Ge2Mg2Y (space group I4/mmm, no. 139)
functional: ML-r2SCAN
ΔE_f: -0.5 eV/atom

diamond-type C(111) with a Pt(111) overlayer
functional: ML-r²SCAN+rVV10 with HSE06 band edges
n-SBH: 3.9 eV

Sc3NiRh (space group R-3m)
functional: ML-r2SCAN
incompressibility: 97 GPa

InGaAs (18.75% In)/Al0.9375Ga0.0625As0.375Sb0.625 heterojunction (substrate: GaAs(001))
functional: ML-HSE06 + spin-orbit coupling
remark: this method failed a lab check
hole barrier from In0.1875Ga0.8125As into Al0.9375Ga0.0625As0.375Sb0.625: -0.3 eV

Ba3MnS8Sc2 (space group P4/mmm, no. 123)
functional: ML-DD-RSH-CAM with spin-orbit coupling
predicted electronic band gap: 0.7 eV

GeRb2Se3 (space group P21, no. 4)
functional: ML-r²SCAN+rVV10
predicted electronic band gap: 2.0 eV

(02-21)-oriented AgGaSe2 surface (space group P3, no. 143), from the bulk band edges
functional: ML-HSE06
ionisation energy: 6.0 eV

diamond(111) with a CrB overlayer
functional: ML-r2SCAN
interfacial energy: 4.3 J/m2